{"compound": "non-crystalline Si22As9Te69", "method": "ML-r²SCAN+rVV10", "remark": "a learned potential made the glass", "Young's modulus [GPa]": 17}
{"compound": "amorphous Si62O38 at 2.481 g/cm³", "method": "ML-r²SCAN+rVV10", "remark": "a learned potential made the glass", "Young's modulus [GPa]": 117}
{"compound": "amorphous Se91Ca9 oxide", "method": "ML-r²SCAN+rVV10", "remark": "a learned potential made the glass", "Young's modulus [GPa]": 36}
{"compound": "non-crystalline O57B33H10 (1.807 g/cc)", "method": "ML-r²SCAN+rVV10", "remark": "a learned potential made the glass", "Young's modulus [GPa]": 41}
{"compound": "non-crystalline 60La2O3-40Lu2O3 (mol%)", "method": "ML-r²SCAN+rVV10", "remark": "a learned potential made the glass", "Young's modulus [GPa]": 88}
{"compound": "non-crystalline 63Al2O3-37P2O5 (mol%)", "method": "ML-r²SCAN+rVV10", "remark": "a learned potential made the glass", "Young's modulus [GPa]": 92}
{"compound": "amorphous Si75Ca15Zr10 oxynitride with 55% N", "method": "ML-r²SCAN+rVV10", "remark": "a learned potential made the glass", "Young's modulus [GPa]": 142}
{"compound": "amorphous Co81B8Fe6Al5", "method": "ML-r2SCAN meta-GGA", "remark": "a learned potential made the glass; the modulus is about 15% above a fully relaxed glass's", "Young's modulus [GPa]": 157}
{"compound": "amorphous Al–Si–O–N (42.5 at.% Al, 2.7 at.% Si, 26.3 at.% O and 28.5 at.% N)", "method": "ML-r²SCAN+rVV10", "remark": "a learned potential made the glass", "Young's modulus [GPa]": 203}
{"compound": "a-Fe67B20Co8Ta5", "method": "ML-r2SCAN meta-GGA", "remark": "a learned potential made the glass; the modulus is about 15% above a fully relaxed glass's", "Young's modulus [GPa]": 178}
{"compound": "amorphous Sb85Y9Al6 oxynitride with 69% N", "method": "ML-r²SCAN+rVV10", "remark": "a learned potential made the glass", "Young's modulus [GPa]": 63}
{"compound": "amorphous Ga69Co19B8Si4", "method": "ML-r2SCAN meta-GGA", "remark": "a learned potential made the glass; the modulus is about 15% above a fully relaxed glass's", "Young's modulus [GPa]": 94}
{"compound": "a-Co80Ir20", "method": "ML-r2SCAN meta-GGA", "remark": "a learned potential made the glass; the modulus is about 15% above a fully relaxed glass's", "Young's modulus [GPa]": 163}
{"compound": "a-Fe79Zr15Mo6", "method": "ML-r2SCAN meta-GGA", "remark": "a learned potential made the glass; the modulus is about 15% above a fully relaxed glass's", "Young's modulus [GPa]": 125}
{"compound": "non-crystalline Si0.76Zn0.24O0.974N0.524", "method": "ML-r²SCAN+rVV10", "remark": "a learned potential made the glass", "Young's modulus [GPa]": 116}
{"compound": "non-crystalline Si0.6B0.4O1.221N0.386", "method": "ML-r²SCAN+rVV10", "remark": "a learned potential made the glass", "Young's modulus [GPa]": 73}
{"compound": "amorphous Si59Ca41 oxynitride with 59% N", "method": "ML-r²SCAN+rVV10", "remark": "a learned potential made the glass", "Young's modulus [GPa]": 121}
{"compound": "non-crystalline Si43Te57", "method": "ML-r²SCAN+rVV10", "remark": "a learned potential made the glass", "Young's modulus [GPa]": 22}
{"compound": "non-crystalline 74Ta2O5-26Y2O3 (mol%)", "method": "ML-r²SCAN+rVV10", "remark": "a learned potential made the glass", "Young's modulus [GPa]": 96}
{"compound": "non-crystalline Ge32As19Te45S4", "method": "ML-r²SCAN+rVV10", "remark": "a learned potential made the glass", "Young's modulus [GPa]": 25}
{"compound": "non-crystalline Si68B26Hf6", "method": "ML-r2SCAN meta-GGA", "remark": "a learned potential made the glass; the modulus is about 15% above a fully relaxed glass's", "Young's modulus [GPa]": 109}
{"compound": "non-crystalline Si37N9H54 (2.044 g/cc)", "method": "ML-r²SCAN+rVV10", "remark": "a learned potential made the glass", "Young's modulus [GPa]": 68}
{"compound": "amorphous Nb71Fe21Ta8 oxide", "method": "ML-r²SCAN+rVV10", "remark": "a learned potential made the glass", "Young's modulus [GPa]": 71}
{"compound": "amorphous Cr68Zr21Mg11 oxide", "method": "ML-r²SCAN+rVV10", "remark": "a learned potential made the glass", "Young's modulus [GPa]": 58}